crystal; space group; method; C33 [GPa]
SmAu3Sr7; R-3c; ML-r2SCAN; 39
CaCu3; R-3m; ML-r2SCAN; 134
Sc3AuRh2; P4/mmm; ML-r2SCAN; 180
MgSc2Ga2Au; P3m1; ML-r2SCAN; 130
V2IrC; P4/mmm; ML-r2SCAN; 566
Ta2V3Ru; R-3m; ML-r2SCAN; 381
CeHf2In6; P6/mmm; ML-r2SCAN; 106
TlYSe2; R-3m; ML-r²SCAN+rVV10; 76
MgPt2Sn; Cmcm; ML-r2SCAN; 191
YZnIn; P6_3/mmc; ML-r2SCAN; 90
Sr2AuPd7; P-4m2; ML-r2SCAN; 155
Nb6Cu9Ni6Ag2Pd; P-4m2; ML-r2SCAN; 231
Ta2MnCrO6; P1; ML-r²SCAN+U; 237
Gd2Y2SiAu4O13; Immm; ML-r2SCAN; 232
Ca2NiIn8; P4/mmm; ML-r2SCAN; 87
C12F13BrO2; C2; ML-r²SCAN+rVV10; 23
Y9ScGa6Bi2Te6; R-3; ML-r2SCAN; 96
BaSr9Ca3Ti8V3O48; P-1; ML-r²SCAN+U; 126
Ca2SF2; Fddd; ML-r²SCAN+rVV10; 115
LaAl2 (lanthanum dialuminide); P6/mmm; ML-r2SCAN; 111
Ca5AgPb3; P63/mcm; ML-r2SCAN; 59
MgGa8Ag7Te8; I422; ML-r2SCAN; 74
Sr4Bi2O; P2_1/m; ML-r²SCAN+rVV10; 57
Sr2Ir3CuSi4; P-4m2; ML-r2SCAN; 183
ScCrPt6; P4/mmm; ML-r2SCAN; 318
CdZn2F6; C2/m; ML-r2SCAN; 97
CaMg3Tl2Os2O12; P2_1/c; ML-r2SCAN; 261
Sr2Y2As2N; C2/m; ML-r2SCAN; 97
Y2GaO5; C2/c; ML-r2SCAN; 172
TiCo2Ge2; I4/mmm; ML-r2SCAN; 273
TaIr6; I4/mmm; ML-r2SCAN; 556
Sr3In2N4; P212121; ML-r2SCAN; 131